Learned estimates of DFT results for possibly hypothetical materials.

Compound; Space group; Theory; Universal anisotropic index
Mg3VRh4; P4/mmm, no. 123; ML-r2SCAN meta-GGA; 0.158
Ba2Si2As3P; C2, no. 5; ML-r2SCAN meta-GGA; 0.74
Sc2MgAu4Zn; P4/mmm; ML-r2SCAN meta-GGA; 2.20
HfNiOIn; F-43m, no. 216; ML-r2SCAN meta-GGA; 0.83
AsSc4Te3; Pmmm, no. 47; ML-r2SCAN meta-GGA; 0.83
K2S3; Cmc21, no. 36; ML-r2SCAN+rVV10; 0.42
Cu2ScAsTe5; Cmc21, no. 36; ML-r2SCAN+rVV10; 1.23
RaZn3Hg2P4O16; P-1; ML-r2SCAN+U; 1.31
Pr3OsO7; Cmcm, no. 63; ML-r2SCAN meta-GGA; 0.31
SrGa2PtGe; I4mm, no. 107; ML-r2SCAN meta-GGA; 0.143
Ge3As2S6; P-3, no. 147; ML-r2SCAN+rVV10; 4.6
NaInO2; P41212, no. 92; ML-r2SCAN meta-GGA; 1.09
Ca2RhGa3; P63/mmc, no. 194; ML-r2SCAN meta-GGA; 0.162
CaZnPtGe2; P4/nmm, no. 129; ML-r2SCAN meta-GGA; 0.31
HfZr2NiRh2Ag3; Amm2, no. 38; ML-r2SCAN meta-GGA; 0.39
MgMn2Ni9; P4/mmm, no. 123; ML-r2SCAN meta-GGA; 0.95